# Values estimated by a neural network

compound	symmetry	method	resistivity times mean free path [×10⁻¹⁶ Ω m²]
Sr12Ag5In	Immm	ML-DFT-r2SCAN	44
rhombohedral Co3 Mn1 S8 Zn2	R-3m, #166	ML-DFT-r2SCAN	58
tetragonal Al1 Gd1 Hf1 Si3	I-4m2, #119	ML-DFT-r2SCAN	23
tetragonal Au2 Mo1 V1	P4/mmm, #123	ML-DFT-r2SCAN	12